Surrogate-model predictions

- monoclinic hafnium(IV) oxide, aluminum–nickel complex (Al(Hf)–Ni(Hf)): ML-predicted HSE06 (remark: shallow levels aren't counted) triple acceptor level (2-/3-) above E_v 1.99 eV
- 4H-carborundum, fluorine–oxygen complex (F(C)–O(C)): estimated HSE06 (remark: shallow levels aren't counted) donor level (+/0) above E_v 2.64 eV